A fitted model's guesses for possibly hypothetical materials (not first-principles results)

bilayer InSiSe3
functional: ML-r²SCAN+rVV10
remark: this method failed a lab check
work of separation: 0.251 J/m²

GeH (2L)
functional: ML-r²SCAN+rVV10
remark: this method failed a lab check
work of separation: 0.219 J/m²

bilayer WSSe
functional: ML-r²SCAN+rVV10
remark: this method failed a lab check
work of separation: 0.353 J/m²

Zr₃SBr₇ (2L)
functional: ML-r²SCAN+rVV10
remark: this method failed a lab check
work of separation: 0.222 J/m²